formula, theory, remark, metal gate effective work function [eV]
Ga3Sr/ZrO2 stack, ML-r²SCAN, a learned potential made the glass; this method failed a lab check, 3.56
"crystalline W3NiN4/ZrO2 stack, interfacial oxygen 7 nm⁻²", ML-r²SCAN, a learned potential made the glass; this method failed a lab check, 5.13
"crystalline Ti3Mo/ZrO2 stack, interfacial oxygen 2 nm⁻²", ML-r²SCAN, a learned potential made the glass; this method failed a lab check, 3.58
"crystalline Au3Sr/Al2O3 stack, interfacial oxygen 2 nm⁻²", ML-r²SCAN, a learned potential made the glass; this method failed a lab check, 4.50
MnZr/Al2O3 stack, ML-r²SCAN, a learned potential made the glass; this method failed a lab check, 3.60
crystalline Hf3YN4/HfSiO4 stack, ML-r²SCAN, a learned potential made the glass; this method failed a lab check, 4.51
Hf3Sn/ZrO2 stack, ML-r²SCAN, a learned potential made the glass; this method failed a lab check, 3.71
"GaTi/Al2O3 stack, interfacial oxygen 4.5 nm⁻²", ML-r²SCAN, a learned potential made the glass; this method failed a lab check, 4.31
Pd3Ru/HfSiO4 stack, ML-r²SCAN, a learned potential made the glass; this method failed a lab check, 4.95
"crystalline NiW/Al2O3 stack, interfacial oxygen 2 nm⁻²", ML-r²SCAN, a learned potential made the glass; this method failed a lab check, 4.48
Cu3Tc/HfO2 stack, ML-r²SCAN, a learned potential made the glass; this method failed a lab check, 4.02
Ta3Sr on amorphous SiO2, ML-r²SCAN, a learned potential made the glass; this method failed a lab check, 2.92
OsHf on amorphous HfO2, ML-r²SCAN, a learned potential made the glass; this method failed a lab check, 3.65
"largely disordered LuW/HfO2 stack, interfacial oxygen 2 nm⁻²", ML-r²SCAN, a learned potential made the glass; this method failed a lab check, 3.47
crystalline Cr3Mo on amorphous ZrO2, ML-r²SCAN, a learned potential made the glass; this method failed a lab check, 3.92
"crystalline RuMoN2/HfO2 stack, interfacial oxygen 4.5 nm⁻²", ML-r²SCAN, a learned potential made the glass; this method failed a lab check, 5.22
Pb3Pt on amorphous HfSiO4, ML-r²SCAN, a learned potential made the glass; this method failed a lab check, 4.24
"Pt3Ni/HfO2 stack, interfacial oxygen 2 nm⁻²", ML-r²SCAN, a learned potential made the glass; this method failed a lab check, 5.42
OsSr/HfO2 stack, ML-r²SCAN, a learned potential made the glass; this method failed a lab check, 3.30
SrCr/SiO2 stack, ML-r²SCAN, a learned potential made the glass; this method failed a lab check, 2.94
largely disordered Zr3Tc/ZrO2 stack, ML-r²SCAN, a learned potential made the glass; this method failed a lab check, 3.62
crystalline CuIr on amorphous HfSiO4, ML-r²SCAN, a learned potential made the glass; this method failed a lab check, 5.13
Ni3Al/Al2O3 stack, ML-r²SCAN, a learned potential made the glass; this method failed a lab check, 4.26
"V3In/HfO2 stack, interfacial oxygen 2 nm⁻²", ML-r²SCAN, a learned potential made the glass; this method failed a lab check, 3.96
"CaTi/HfO2 stack, interfacial oxygen 2 nm⁻²", ML-r²SCAN, a learned potential made the glass; this method failed a lab check, 3.32
"crystalline Lu/HfO2 stack, interfacial oxygen 4.5 nm⁻²", ML-r²SCAN, a learned potential made the glass; this method failed a lab check, 3.37
"TiSi3/HfO2 stack, interfacial oxygen 7 nm⁻²", ML-r²SCAN, a learned potential made the glass; this method failed a lab check, 3.93
largely disordered PtY on amorphous HfO2 with 4.5 O/nm² between them, ML-r²SCAN, a learned potential made the glass; this method failed a lab check, 3.66
"crystalline Pt3Hf/Al2O3 stack, interfacial oxygen 4.5 nm⁻²", ML-r²SCAN, a learned potential made the glass; this method failed a lab check, 5.32
"Ru3Sr/ZrO2 stack, interfacial oxygen 4.5 nm⁻²", ML-r²SCAN, a learned potential made the glass; this method failed a lab check, 3.65
Ru3Al/ZrO2 stack, ML-r²SCAN, a learned potential made the glass; this method failed a lab check, 4.30
NbTi/ZrO2 stack, ML-r²SCAN, a learned potential made the glass; this method failed a lab check, 3.83